Machine-learning estimates, not calculations

Task: estimate the ML-HSE06 result for La on Hf's site next to Lu on Hf's site in HfO2 in Pca21 (remark: shallow levels aren't counted).
Answer: donor level (0/1+) below Ec 5.43 eV

Task: estimate the ML-estimated HSE06 result for the cobalt–carbon complex (Co_i–C_i) in bixbyite diindium trioxide in No. 206 (remark: shallow levels aren't counted).
Answer: double donor level (1+/2+) below Ec 0.73 eV